{"formula": "AlAuPt₂", "sg": "P4/mmm, no. 123", "xc": "ML-PBEsol+SOC", "phonon-limited resistivity at 300 K [μΩ cm]": 13.2}
{"formula": "Y₆O₅", "sg": "C2/m, no. 12", "xc": "ML-DFT (r2SCAN)", "phonon-limited resistivity at 300 K [μΩ cm]": 73}
{"formula": "Dy2PdCu", "sg": "P21/m", "xc": "ML-DFT (r2SCAN)", "phonon-limited resistivity at 300 K [μΩ cm]": 25.8}
{"formula": "ZnAu₁₂Cu₃", "sg": "P-6m2, no. 187", "xc": "ML-DFT-PBEsol", "phonon-limited resistivity at 300 K [μΩ cm]": 5.7}
{"formula": "AcZr₃O", "sg": "Cmcm, no. 63", "xc": "ML-DFT (r2SCAN)", "phonon-limited resistivity at 300 K [μΩ cm]": 74}
{"formula": "MoTaBC", "sg": "Cmcm, no. 63", "xc": "ML-DFT-PBEsol", "phonon-limited resistivity at 300 K [μΩ cm]": 24.4}
{"formula": "CaAuSb", "sg": "F-43m", "xc": "ML-DFT (r2SCAN)", "phonon-limited resistivity at 300 K [μΩ cm]": 43.2}
{"formula": "Hf₄B₃C₂", "sg": "Cmcm, no. 63", "xc": "ML-DFT (r2SCAN)", "phonon-limited resistivity at 300 K [μΩ cm]": 24.7}
{"formula": "Mo₃Na₂H", "sg": "I-4m2, no. 119", "xc": "ML-DFT (r2SCAN)", "phonon-limited resistivity at 300 K [μΩ cm]": 19.4}
{"formula": "Ru₁₀Sc₇Hf₂Y", "sg": "Fm-3m, no. 225", "xc": "ML-DFT (r2SCAN)", "phonon-limited resistivity at 300 K [μΩ cm]": 6.0}
{"formula": "DyPd2Co3", "sg": "P4/mmm", "xc": "ML-DFT (r2SCAN)", "phonon-limited resistivity at 300 K [μΩ cm]": 16.5}
{"formula": "HfIrPd", "sg": "Cmcm", "xc": "ML-DFT (r2SCAN)", "phonon-limited resistivity at 300 K [μΩ cm]": 19.7}
{"formula": "Zr₄BIr₃", "sg": "Pm-3m, no. 221", "xc": "ML-DFT (r2SCAN)", "phonon-limited resistivity at 300 K [μΩ cm]": 47}
{"formula": "MoZnV₃N₆", "sg": "P2/m, no. 10", "xc": "ML-DFT (r2SCAN)", "phonon-limited resistivity at 300 K [μΩ cm]": 89}
{"formula": "SnRh₂Te", "sg": "P2₁/c, no. 14", "xc": "ML-DFT (r2SCAN)", "phonon-limited resistivity at 300 K [μΩ cm]": 43.0}
{"formula": "ReTi₃C₄", "sg": "Cmmm, no. 65", "xc": "ML-DFT (r2SCAN)", "phonon-limited resistivity at 300 K [μΩ cm]": 30.5}
{"formula": "Co3Al2S2", "sg": "Fmm2", "xc": "ML-PBEsol+SOC", "phonon-limited resistivity at 300 K [μΩ cm]": 57}
{"formula": "Ti5As4", "sg": "P63/mcm", "xc": "ML-DFT (r2SCAN)", "phonon-limited resistivity at 300 K [μΩ cm]": 110}
{"formula": "Sb₄GeTe₂", "sg": "I4/mmm, no. 139", "xc": "ML-DFT-PBEsol", "phonon-limited resistivity at 300 K [μΩ cm]": 22.2}
{"formula": "Lu₂AgO₃", "sg": "Cmmm, no. 65", "xc": "ML-DFT (r2SCAN)", "phonon-limited resistivity at 300 K [μΩ cm]": 20.6}
{"formula": "Nd2Ta", "sg": "P6/mmm", "xc": "ML-PBEsol+SOC", "phonon-limited resistivity at 300 K [μΩ cm]": 106}
{"formula": "AlTa", "sg": "P2₁/m, no. 11", "xc": "ML-DFT (r2SCAN)", "phonon-limited resistivity at 300 K [μΩ cm]": 20.9}
{"formula": "BeMgSi", "sg": "Pnma, no. 62", "xc": "ML-DFT (r2SCAN)", "phonon-limited resistivity at 300 K [μΩ cm]": 40.9}
{"formula": "Ga₂B₂W", "sg": "R32, no. 155", "xc": "ML-DFT (r2SCAN)", "phonon-limited resistivity at 300 K [μΩ cm]": 25.1}
{"formula": "Pd₂FeIn₂", "sg": "P222₁, no. 17", "xc": "ML-DFT-PBEsol", "phonon-limited resistivity at 300 K [μΩ cm]": 24.8}
{"formula": "Ti₂YTe₃", "sg": "P-3m1, no. 164", "xc": "ML-DFT-PBEsol", "phonon-limited resistivity at 300 K [μΩ cm]": 141}
{"formula": "Au₅Pt₂GaSc₄Y₄", "sg": "Fmmm, no. 69", "xc": "ML-DFT (r2SCAN)", "phonon-limited resistivity at 300 K [μΩ cm]": 76}
{"formula": "RhMoAl₂Zr₂", "sg": "P-62m, no. 189", "xc": "ML-PBEsol+SOC", "phonon-limited resistivity at 300 K [μΩ cm]": 74}
{"formula": "Co₁₆Fe₉Mn₆", "sg": "P4/mcc, no. 124", "xc": "ML-DFT (r2SCAN)", "phonon-limited resistivity at 300 K [μΩ cm]": 6.7}
{"formula": "PdYP₂", "sg": "P4/nmm, no. 129", "xc": "ML-DFT (r2SCAN)", "phonon-limited resistivity at 300 K [μΩ cm]": 54}
{"formula": "Ti2GeSi3", "sg": "C2221", "xc": "ML-DFT (r2SCAN)", "phonon-limited resistivity at 300 K [μΩ cm]": 12.6}
{"formula": "SnPtLa", "sg": "P-62m, no. 189", "xc": "ML-DFT-PBEsol", "phonon-limited resistivity at 300 K [μΩ cm]": 43.7}